compound, symmetry, functional, L*
Sr2Zn3InSi4, P-4m2, ML-r2SCAN, 77
Yb7Hf2Te8, Fd-3m, ML-r²SCAN+rVV10, 58